{"compound": "Ni5Zn4Ga", "space_group": "P4/mmm, #123", "method": "ML-r2SCAN meta-GGA", "Drude plasma frequency [eV]": 5.76}
{"compound": "Ba2In2P2As", "space_group": "C2/m, #12", "method": "ML-r2SCAN meta-GGA", "Drude plasma frequency [eV]": 2.49}
{"compound": "Sr3Ag4", "space_group": "Immm", "method": "ML-r2SCAN meta-GGA", "Drude plasma frequency [eV]": 4.19}
{"compound": "ScV6CrNi4N2", "space_group": "R3m, #160", "method": "ML-r2SCAN meta-GGA", "Drude plasma frequency [eV]": 1.61}
{"compound": "InNb3S6", "space_group": "P6322, #182", "method": "ML-r2SCAN meta-GGA", "Drude plasma frequency [eV]": 1.95}
{"compound": "La5Pt6", "space_group": "Cmmm", "method": "ML-r2SCAN meta-GGA", "Drude plasma frequency [eV]": 3.61}
{"compound": "FeTi2Al4", "space_group": "R-3m, #166", "method": "ML-r2SCAN meta-GGA", "Drude plasma frequency [eV]": 2.33}
{"compound": "Ba6Ag2Ga", "space_group": "Fmmm, #69", "method": "ML-r²SCAN+rVV10", "Drude plasma frequency [eV]": 2.57}